Calculated results with some random noise added

At the approximate HSE level, the vacancy–lithium complex (V_Mg–Li_Mg) in MgO (magnesium oxide) shows a pair binding energy (Li_Mg′ + V_Mg′′ ⇌ (Li_Mg-V_Mg)′′′, energy cost of separating the pair) of -0.97 eV.
At the approximate HSE level, S migration by the interstitial mechanism in Sc2O3 in Ia-3 (bixbyite, charge -2) (remark: In r2SCAN a form with the displaced host atom further from the guest, or the host further rearranged, lies up to 1.1 eV below the lowest compact form) shows an Em (3D) of 1.94 eV.